We used a machine-learned model to estimate what the named method would give for every value below; these are not calculations or measurements. Some random noise has been added.

In this work, the binding energy (positive if they attract) (between neutral defects) for a defect pair of a substitutional cobalt impurity at the germanium site and a substitutional yttrium impurity at the silicon site (CoGe–YSi) in zinc blende Si0.5Ge0.5 (ordered arrangement of the alloy atoms) at the ML-estimated HSE level is 2.0 eV.
Property: binding energy (positive if they attract) (between neutral defects); system: Sb on In's site next to interstitial Ti in zinc-blende InP (F-43m); ML-estimated HSE value: 0.7 eV.
At the ML-estimated HSE level, the binding energy Eb (neutral pair from neutral constituents, energy cost of separating the pair) for the (As_Si–Ca_Si) defect complex in diamond cubic elemental silicon is 2.2 eV.
The total binding energy (neutral cluster relative to all its separate neutral parts, positive if bound) for a single B2SiV defect in Ge, according to ML-estimated HSE, is 0.2 eV.
Our ML-estimated r²SCAN estimate of the relaxed separation energy per unit area for Ir(111) deposited over Zr at an areal density of 11.3 nm^-2 on HfO2(111) (baddeleyite structure) (remark: not checked against measurements) is 1.6 J m⁻².
For the relaxed work of adhesion of the Cu(001)/HfSiO4(101) (zircon structure) boundary decorated with Cl at a dose of 1.2e15 cm^-2 (remark: this method failed a lab check: a work of adhesion's change between two substrates), ML-estimated r2SCAN+rVV10 yields 0.6 J m⁻².
The ML-estimated r²SCAN data give the relaxed work of separation (cost per unit area of detaching the film, with the impurity on the more favourable face) for LiTaO3(11-20) (lithium niobate structure) coated with Ni(001), with an amount of N equivalent to 0.29 ML at the boundary (remark: not checked against measurements) as 1.0 J m⁻².
In ML-estimated r2SCAN+rVV10, the work of separation (relaxed, with the impurity staying on whichever surface gives the lower energy) associated with the interface between Al3Sc(111) and MgF2(110) (rutile structure) containing 9.3e14 atoms/cm² of S (remark: this method failed a lab check: a work of adhesion's change between two substrates) is 0.6 J m⁻².
The ML-estimated r²SCAN result for the segregation energy (energy change on moving the dopant from inside the semiconductor to its most stable interface site) of an interface between Yb and Si(111) containing substitutional Sn (remark: an idealized interface) is about 0.1 eV.
With ML-estimated r²SCAN, the separation energy per unit area (after relaxation, impurity kept on the side that minimizes the energy) for the interface between Pt(001) and Re-terminated ReB2(0001) (rhenium diboride structure) containing O at a coverage of 1/3 ML (remark: not checked against measurements) is about 2.6 J m⁻².
